{"compound": "BaH3", "space_group": "P-1, No. 2", "method": "ML-r2SCAN+U+rVV10 and HSE06", "phonon contribution to the static permittivity": 7.4}
{"compound": "AlGeLi", "space_group": "F-43m, No. 216", "method": "ML-r2SCAN with spin–orbit coupling", "spin-splitting parameter α of the valence band [eV Å]": 0.0519}
{"compound": "BaCaTi2O6", "space_group": "Amm2", "method": "ML-DFT (r2SCAN)", "Fröhlich α (electrons)": 2.56}
{"compound": "Zn5Ge", "space_group": "Cm", "method": "ML-DFT (r2SCAN)", "imaginary part of the interband dielectric function at 0.5 eV": 93}
{"compound": "Ba5Ni5O5Se3Te2", "space_group": "I-4, No. 82", "method": "ML-DFT (r2SCAN)", "predicted band gap volume deformation potential [eV]": 0.53}
{"compound": "Fe4ScTi5", "space_group": "P4/mmm, No. 123", "method": "ML-DFT (r2SCAN)", "longitudinal elastic wave velocity (v_l) [km s⁻¹]": 5.85}
{"compound": "Ba5Se4Te", "space_group": "P3, No. 143", "system": "at 300 kelvin", "method": "ML-r2SCAN+rVV10", "lattice contribution to the thermal conductivity with 100 nm grains [W/m·K]": 2.33}
{"compound": "Fe3V4Zn", "space_group": "Im-3m, No. 229", "method": "ML-DFT (r2SCAN)", "volumetric mass density [g/cc]": 7.16}